These calculated values have been blurred a little, so none is exact.

The value we adopt for the approximate DFT-HSE06 ΔE_seg (Si0.25Ge0.75 bulk → interface) of O as an interstitial at the interface of Ge on Si0.25Ge0.75(001) (1.59×10¹⁴ per cm²) (remark: the alloy is an ordered stand-in) is about 0.02 eV.
[approximate DFT-HSE06] The energy of segregation from the germanium interior to the interface for nitrogen occupying the germanium site at the interface of GaAs grown on (001)-oriented germanium (1.55×10¹⁴/cm²) is -0.44 eV.
Approximate DFT-r2SCAN | interstitial Li at the Ge/Si(110) interface (0.8×10¹⁴/cm²) | energy of segregation from the silicon interior to the interface | -0.13 eV
Evaluating the energy of segregation from the silicon interior to the interface for Zn in place of Ge or Si at the interface of Si0.75Ge0.25 on Si(001) (1.69×10¹⁴ per cm²) (remark: the alloy is an ordered stand-in) with approximate DFT-r2SCAN gives about -0.26 eV.
[approximate DFT-r2SCAN] The energy of segregation from the germanium interior to the interface for thallium substituted for germanium or silicon at the interface of Ge grown on Si(110) (0.8×10¹⁴/cm²) is about 0.04 eV.
If approximate DFT-r2SCAN is used for S substituting for Ge or Si at the Si/Si0.75Ge0.25(001) interface (1.66×10¹⁴/cm²) (remark: the alloy is an ordered stand-in), the resulting ΔE_seg (Si0.75Ge0.25 bulk → interface) is 0.05 eV.
If approximate DFT-HSE06 is used for N_Sb at the InAs/GaSb(001) interface (1.33×10¹⁴/cm²), the resulting ΔE_seg (GaSb bulk → interface) is about -0.3 eV.
With approximate DFT-r2SCAN, the ΔE_seg (AlN bulk → interface) for interfacial Zn occupying Al or Ga lattice sites in the AlN/GaN(0001) heterostructure (2.85×10¹⁴/cm²) is -0.27 eV.
The entry for interstitial Cl at the Ge/Si0.25Ge0.75(001) interface (1.59×10¹⁴/cm²) (remark: another sort of site lies lower; the alloy is an ordered stand-in) records the approximate DFT-HSE06 energy of segregation from the germanium interior to the interface as about -0.18 eV.
For Be replacing Ge or Si at the interface between Si0.75Ge0.25 and the Si(110) substrate (1.19×10¹⁴/cm²) (remark: the alloy is an ordered stand-in), the ΔE_seg (Si0.75Ge0.25 bulk → interface) expected from approximate DFT-r2SCAN is about 0.0 eV.
As for Mg in place of Al or Ga at the interface of AlAs on GaAs(001) (0.78×10¹⁴ per cm²), the ΔE_seg (AlAs bulk → interface) with approximate DFT-r2SCAN comes out at -0.1 eV.
Within the approximate DFT-r2SCAN approximation, the ΔE_seg (In0.5Ga0.5As bulk → interface) for S in place of As or P at the interface of In0.5Ga0.5As on InP(001) (1.43×10¹⁴ per cm²) takes the value about 0.02 eV.
Approximate DFT-r2SCAN | Se_N at the In0.25Ga0.75N/GaN(0001) interface (2.85×10¹⁴/cm²) | ΔE_seg (In0.25Ga0.75N bulk → interface) | -0.16 eV
As for interstitial Li at the Ge/Si0.25Ge0.75(001) interface (0.79×10¹⁴/cm²) (remark: the alloy is an ordered stand-in), the ΔE_seg (Si0.25Ge0.75 bulk → interface) with approximate DFT-r2SCAN comes out at about 0.02 eV.
Property: ΔE_seg (GaN bulk → interface); system: B in place of Al or Ga at the interface of AlN on GaN(0001) (2.85×10¹⁴ per cm²); approximate DFT-r2SCAN value: -0.02 eV.
